formula, theory, remark, result
"potassium niobate/BiGaxSc1−xO3 (x = 0.25) heterojunction, pseudomorphic on KNbO3(001)", an ML model of a dielectric-dependent hybrid+SOC, this method failed a lab check, valence band step from BiGa0.25Sc0.75O3 to KNbO3 -0.73 eV
bilayer Nb2PdSe6, ML-r²SCAN+rVV10, this method failed a lab check, separation energy per unit area 0.355 J m-2